Compound & Symmetry & System & Method & Remark & Result \\
\hline
CuNiLa & #194 & - & ML-r2SCAN & - & predicted bandgap 0.00 eV \\
CdSe0.375Te0.625/Al0.125Ga0.875As0.125Sb0.875 on CdTe(001) & - & - & ML-HSE06+SOC & this method failed a lab check & Ec(second layer) - Ec(first layer) -0.08 eV \\
Mg₂B (0 0 1) & #140 & - & ML-RPBE & - & work function Φ 3.70 eV \\
CuGeAsS & #160 & point defect Mg_Cu & ML-r2SCAN with HSE06 band edges & further charges may be stable & (+/0) defect level above the top of the valence band 0.39 eV \\
LiSb₂Se₃Cl & #11 & substitutional vanadium on the Sb site & ML-HSE06 & further charges may be stable & (+/0) defect level above the top of the valence band 0.08 eV \\
stillwellite-type CaBPO₅ (011̄2) & - & - & ML-r2SCAN & - & ionisation energy 7.32 eV \\
Sc4Cr2In3N3 & C2/c & - & ML-r2SCAN & - & formation energy per atom -1.07 eV per atom \\
Ni₃Cr₂HfLuB₄ & #65 & - & ML-r2SCAN & - & incompressibility 204 GPa \\
GaZn₅Pt₃Cs (0001) & #166 & - & ML-r2SCAN+rVV10 & - & work function Φ 1.71 eV \\
amorphous Ti32Si7As4Se57 & - & - & ML-r2SCAN & a learned potential made the glass & dielectric constant κ (static) 17.0 \\
PuNaRbS₃ & #11 & - & ML-r2SCAN+rVV10 & - & mh* 2.93 m_e \\
Cd0.0625Mg0.9375Se0.5Te0.5/In0.25Al0.1875Ga0.5625As on In0.125Al0.875Sb(001) & - & - & ML-HSE06+SOC & this method failed a lab check & Ev(first layer) - Ev(second layer) -1.21 eV \\
Au₂Cu₆Ge (2 1 0) & #2 & - & ML-r2SCAN & - & work function Φ 4.83 eV \\
Co₄MgB₄ & #67 & - & ML-r2SCAN & - & resistivity ρ at 300 K 38.9 μΩ cm \\
amorphous Si23Ge5Te24Se48 & - & - & ML-r2SCAN+D3 & a learned potential made the glass & energy of formation (E_form) -0.21 eV per atom \\
Cu2BeSnS4 & I-4 & temperature: 300 & ML-r2SCAN & - & Tr(κL)/3 of the isotopically pure material at 300 K (BTE, r2SCAN functional) 7.1 W/(m·K) \\